Estimates, from a fitted model

Columns: ML-estimated E_g [eV]; ML-estimated optical dielectric constant; ML-estimated highest optical phonon frequency [cm⁻¹]; ML-estimated volume per atom [Å³ per atom]; ML-estimated thermal conductivity [W/(m K)]
BaHN: 2.40 4.5 2900 17.7 2.29
K0.7Na5.3Sn2S7: 2.72 3.9 380 25 1.16
Ag₇.₉₇K₀.₀₃GeS₆: 1.21 7.2 370 20 0.265
silver scandium aluminum oxide AgSc₀.₁Al₀.₉O₂: 3.35 4.9 740 11.5 5.4
CuI₂·2H₂O: 2.35 3.8 2900 16.9 1.37
manganese zinc oxide Mn₂.₆Zn₀.₄O₄: 2.20 5.0 670 10.7 4.27
ZrGa4O8: 4.89 3.7 810 11.5 5.8
NiAgSnHgS4: 1.28 9 370 22 0.67